ML-HSE06 gives Rb2Ge2O3 (I213) an estimated band gap of 2.43 eV.

ML-r2SCAN+rVV10 with HSE06 band edges predicts that the Al(100)–PtSe2 monolayer interface (remark: this method failed a lab check) has an n-type Schottky barrier height of 0.94 eV.

ML-r2SCAN+rVV10 gives As2Te3(01-111) surface (R-3m) (from the bulk band edges) an IP of 4.80 eV.

ML-r2SCAN+rVV10 predicts that Ba4Pt2HfTiO12 (P63mc) has a ΔE_f of -2.71 eV/atom.